ML-r²SCAN+rVV10 with HSE06 band edges predicts that a V_{S} center in cubic MgEr2S4 [Fd-3m, #227] (Δμ at the growth limit of lowest defect ΔHf) (remark: further charges may be stable) has a defect formation energy E^f for a mid-gap Fermi level of 0.42 eV.

ML-r2SCAN meta-GGA predicts that amorphous Hf75Ti25 oxide (remark: a learned potential made the glass) has a DC dielectric constant of 21.3.

ML-HSE06+SOC gives the InxGa1−xAs (x = 0.4375)/InxAl1−xAs (x = 0.5625) interface, pseudomorphic on GaAs0.25Sb0.75(001) (remark: this method failed a lab check) a band offset VBM(In0.4375Ga0.5625As) − VBM(In0.5625Al0.4375As) of 0.28 eV.

ML-r2SCAN meta-GGA gives BaSrSi2 [Pmc21] an E_form of -0.53 eV atom⁻¹.

ML-r2SCAN meta-GGA gives the (122) surface of Mg5Pd5Sb [Pmm2] a surface formation energy of 0.99 J m⁻².

ML-r²SCAN+U gives RbBa3O2 [Cmcm] an E_form of -1.79 eV atom⁻¹.

an ML model of a learned potential predicts that amorphous Si84Ti10Al6 oxide has a mass density of 2.23 g cm⁻³.

ML-r2SCAN meta-GGA gives tetragonal IrWB2 [I4_1md, #109] a predicted band gap of 0.00 eV.

ML-r2SCAN meta-GGA gives orthorhombic Zn10Mg2Y [Fmmm, #69] an incompressibility of 82 GPa.

ML-r²SCAN+U and HSE06 gives cubic AlLaO3 [Pm-3m, #221] a static εr of 32.4.

ML-r2SCAN meta-GGA predicts that a tetragonal SnMg(102) slab [P4/nmm, #129] has a vacuum work function of 3.91 eV.

an ML model of a dielectric-dependent hybrid+SOC gives the β-Ga2O3/β-(AlxIn1−x)2O3 (x = 0.75) interface, pseudomorphic on β-Ga2O3(001) (remark: this method failed a lab check) a band offset VBM(β-Ga2O3) − VBM(β-Al1.5In0.5O3) of 0.27 eV.